Surrogate-model predictions for materials that may not exist (not calculations).

When Rb2O(110)/rhombohedral In2O3(01-12) is calculated with ML-r2SCAN+rVV10 with HSE06 band edges, the valence band offset of the film with respect to the substrate is 1.8 eV. We ran ML-r2SCAN+rVV10 with HSE06 band edges on MgV2O6(001)/hexagonal MoTe2(0001) and found that its valence band offset of the film with respect to the substrate is -2.7 eV.